Machine-learning estimates, not calculations

3C-SiC, nearest-neighbor pair of an O_C substitution and beryllium at a carbon site; surrogate HSE06 (remark: shallow levels aren't counted); +2/+1 charge-state transition energy above the VBM 0.15 eV